Predictions of a model fitted to DFT for real and hypothetical materials (not first-principles results).

Br4FNp (space group I4/m) by ML-r²SCAN => high-frequency dielectric constant 4.33
Mg2GaPN4 (space group Pmn21), interstitial Ga by ML-r²SCAN with HSE06 band edges (remark: further charges may be stable) => trap level E_t − E_v (+/0) 3.83 eV
Ag12Se88 glass (at.%) by ML-r²SCAN+rVV10 (remark: a learned potential made the glass) => formation energy 0.09 eV/atom
BiOCl monolayer on a Mo(111) electrode by ML-r²SCAN+rVV10 with HSE06 band edges (remark: this method failed a lab check) => electron barrier height -0.55 eV
K(110) on Li3PO4(110) by ML-r²SCAN+rVV10 (remark: this method failed a lab check) => ideal work of separation (W_sep) 0.20 J m-2
Pnma Sr3GeO(100) on F-43m GaAs(110) by ML-r²SCAN+rVV10 (remark: this method failed a lab check) => separation work 1.16 J m-2
C2GaNb5(112) slab (space group Immm) by ML-r²SCAN => WF 4.14 eV
CrPdTi2(001) slab (space group P4/mmm) by ML-r²SCAN => WF 4.04 eV
ReB2 contact to Ge(001) by ML-r²SCAN with HSE06 band edges (remark: this method failed a lab check) => electron barrier height 0.56 eV
(SiO2)0.548(SrO)0.376(Ta2O5)0.075 glass by ML-r²SCAN+rVV10 (remark: a learned potential made the glass) => formation energy -3.15 eV/atom
Bi2Hf2PtV (space group I-42d), at 300 K by ML-r²SCAN => isotopically pure κ_ph 6.7 W/mK
Ca2O5TiZn(210) slab (space group Pnma) by ML-r²SCAN+rVV10 => surface formation energy 1.30 J m-2
AuCNb3(001) slab (space group Cmcm) by ML-RPBE => RPBE ΔE_ads(*H) -0.90 eV
GaLaO3(110) slab (space group Pbcn), from the bulk band edges by ML-HSE06 => E_vac − E_VBM 7.02 eV
non-crystalline Fe51Ti20Y18Ga11 (at.%) by ML-r²SCAN (remark: a learned potential made the glass) => density (d) 6.11 g cm⁻³
Al3OPd4 (space group R3) by ML-r²SCAN => plasma frequency 3.38 eV
InPt4Sr (space group F-43m) by ML-r²SCAN => predicted E_g 0.00 eV
K3ReTeO8 (space group R3m) by ML-HSE06 => high-frequency dielectric constant 2.77
orthorhombic PbCl2(101)/bcc Cs(110), fit 2 by ML-r²SCAN+rVV10 (remark: this method failed a lab check) => separation work 0.80 J m-2
Nb3NiRu4(001) slab (space group P4/mmm) by ML-r²SCAN => surface formation energy 2.53 J m-2
Bi14Mo5O36 (space group C2), H_i defect by an ML model of the study of a defect (r²SCAN, against HSE06's band edges) (remark: further charges may be stable) => ΔH_f of the defect at E_F = E_VBM + E_g/2 in its most favorable growth limit 0.15 eV
VRe4N3 (space group P63/mmc), (10-10) surface by an ML model of the study of adsorption in HSE06+D4 (starting from r²SCAN's structures) => CO adsorption energy (HSE06+D4) -2.59 eV
HfSn2O6 (space group Pmn21) by ML-r²SCAN (remark: without LO-TO splitting) => highest-frequency Γ mode without LO–TO splitting 770 cm^-1
Ge2InTb(110) slab (space group Fm-3m) by ML-r²SCAN => surface formation energy 0.65 J m-2